Estimates, from a fitted model

AgTbP$_{2}$ has an ML-estimated thermal conductivity λ of 0.23 W/(cm K) at room temperature.
GaK$_{3}$As$_{2}$O$_{8}$ has an ML-estimated thermal conductivity λ of 0.037 W/(cm K) at room temperature.
Cr6Pb7C2O20 has an ML-estimated thermal conductivity λ of 0.018 W/(cm K) at room temperature.
Hf$_{0.04}$Ti$_{0.96}$Si$_{2}$ [Fddd, no. 70] has an ML-estimated thermal conductivity λ of 0.46 W/(cm K) at room temperature.
K3NbSe4 has an ML-estimated thermal conductivity λ of 0.012 W/(cm K) at room temperature.
PtAg$_{2}$S$_{2}$ has an ML-estimated thermal conductivity λ of 0.0074 W/(cm K) at room temperature.
BaS$_{2}$O$_{5}$ has an ML-estimated thermal conductivity λ of 0.016 W/(cm K) at room temperature.